ML-DFT (r2SCAN) predicts that Ag₅Ga₂Sr₅ (C2/m) has a R at the reflectance dip of 53.3 %.
ML-DFT (r2SCAN) predicts that AgSn₄Zn₄ (I4/m) has a VLT (10 nm film) of 14.2 %.
ML-r2SCAN+rVV10 predicts that AlC₄N₂H₄Cl₃ (C2/c) has a ΘD from the first moment of the phonon DOS of 1733 K.
ML-DFT (r2SCAN) predicts that ordered Hf₀.₅Ti₁.₅NbIr₉ (I4/mcm) has a bulk modulus B of 317 GPa.